Estimates for ideal, clean interfaces

Pm-3m CoAl(110) on P4/nmm SmSF(001) by ML-estimated r²SCAN+rVV10 (remark: this method failed a lab check: work of separation) -> work of separation 1.4 J/m²
film of I4/mmm Ca4Bi2O(001) on Fm-3m CrN(100) by ML-estimated r²SCAN+rVV10 -> work of separation 1.1 J/m²